Machine-learning estimates, not calculations

We ran ML-HSE06 on P at a Ga site beside Al replacing a Ga atom in beta-Ga2O3 (space group C2/m) and found that its binding energy (positive if they attract) (Al_Ga(0) + P_Ga(+2) → Al_Ga–P_Ga(+2)) is 0.03 eV.